Estimates for ideal, clean interfaces

hexagonal Co(0001) on top of hexagonal PbI₂(0001) by ML-estimated r2SCAN+rVV10 (remark: this method failed a lab check: work of separation) -> work of separation 0.55 J/m²
hexagonal Hf₂S(10-12) on top of orthorhombic Cu₃Sn(001) by ML-estimated r2SCAN+rVV10 -> work of separation 2.92 J/m²
hexagonal V₂AlC(0001) on top of hexagonal SrAgP(10-12) by ML-estimated r2SCAN+rVV10 (remark: this method failed a lab check: work of separation) -> work of separation 2.57 J/m²
wolframite-type InTaO₄(−111) with a TiN(001) overlayer by ML-estimated r2SCAN+rVV10 (remark: this method failed a lab check: a work of adhesion's change between two substrates) -> work of separation 1.51 J/m²
TiSi₂(021) [Cmcm] on top of cubic Rb₂S(110) by ML-estimated r2SCAN+rVV10 (remark: this method failed a lab check: work of separation) -> work of separation 0.75 J/m²
cubic MgAg(100) on top of tetragonal CaGeN₂(001) by ML-estimated r2SCAN+rVV10 (remark: this method failed a lab check: work of separation) -> work of separation 1.7 J/m²
hexagonal YbSi₂(11-20) on top of orthorhombic CaBr₂(100) by ML-estimated r2SCAN+rVV10 (remark: this method failed a lab check: work of separation) -> work of separation 0.51 J/m²
cubic ThRh₃(110) on top of cubic GaAs(110) by ML-estimated r2SCAN+rVV10 (remark: this method failed a lab check: work of separation) -> work of separation 3.35 J/m²